1. BeAl9BO16 (space group #164): ML-r²SCAN electronic contribution to the dielectric constant from r2SCAN 2.99
2. Cs3As (space group C2221): ML-HSE optical dielectric constant 6.52
3. ordered Ga0.5Al0.5AsO4 (space group #162): ML-r²SCAN optical dielectric constant 3.70
4. CsY(SO4)2 (space group #2): ML-r²SCAN optical dielectric constant 2.60